Estimates for ideal, clean interfaces

Be(0001)/Cu3Au(100) stack / ML-predicted r²SCAN+rVV10 / work of interfacial separation 3.54 J/m²
Pt2Ge(10-11)/Os(0001) stack / ML-predicted r²SCAN+rVV10 / work of interfacial separation 3.86 J/m²